crystal & symmetry & method & imaginary part of the dielectric constant due to interband transitions at 1.25 eV \\
\hline
CrB-type titanium monoboride & - & ML-r2SCAN & 16.1 \\
TiWSi (titanium tungsten silicide) & No. 194 & ML-r2SCAN & 33.1 \\
Sr$_{3}$Zn$_{9}$Ga$_{4}$Cu$_{3}$Pd$_{3}$ & No. 69 & ML-r2SCAN & 32.6 \\
YMgPd4Sn2 & R-3m & ML-r2SCAN & 14.9 \\
Ti$_{4}$MnCo intermetallic & No. 123 & ML-r2SCAN & 28.7 \\
MgZnIn & P42/mmc & ML-r2SCAN & 37.3 \\
VRuAgGa intermetallic & No. 216 & ML-r2SCAN & 29.1 \\
ZrTiIr$_{14}$ intermetallic & No. 123 & ML-r2SCAN & 50.9 \\
Zr2Sc3CuMoRu3 & Ima2 & ML-r2SCAN & 33.7 \\
Mg$_{4}$RuIrSi$_{2}$ (magnesium ruthenium iridium silicide) & No. 187 & ML-r2SCAN & 12.8 \\
Ca3Pd2CuIn3 & P-62m & ML-r2SCAN & 25.3 \\
CoRhIr intermetallic & No. 63 & ML-r2SCAN & 69 \\
orthorhombic LaPrThCo5Ag & #31 & ML-r2SCAN & 35.2 \\
pyrochlore gadolinium ruthenate & - & ML-r2SCAN & 2.62 \\
TiFeCuMo$_{4}$W & No. 81 & ML-r2SCAN & 50.0 \\
La2Pd4Zn3Sn & P-4m2 & ML-r2SCAN & 27.6 \\
Ca$_{4}$AgBi intermetallic & No. 15 & ML-r2SCAN & 19.4 \\
BCo$_{5}$Ge$_{4}$ & No. 123 & ML-r2SCAN & 23.3 \\
Y$_{2}$RhCu$_{3}$ intermetallic & No. 69 & ML-r2SCAN & 23.7 \\
SrAg$_{3}$Ge (strontium silver germanide) & No. 129 & ML-r2SCAN & 19.7 \\
YbAu$_{2}$Zn$_{4}$ intermetallic & No. 11 & ML-r2SCAN & 36.0 \\
ScMgAuAl & F-43m & ML-r2SCAN & 28.2 \\
La$_{2}$AgAuSi$_{2}$ (lanthanum silver gold silicide) & No. 156 & ML-r2SCAN & 34.1 \\
YEr$_{3}$Sc$_{4}$B$_{48}$ (yttrium erbium scandium boride) & No. 22 & ML-r2SCAN & 3.76 \\